# Neural-network predictions for materials that may not exist (not simulated directly)

Formula & Space group & Functional & Interband ε_2 at 5 eV \\
\hline
orthorhombic Cu₃Ni₂Ga₉ intermetallic & #71 & ML-r²SCAN & 8.0 \\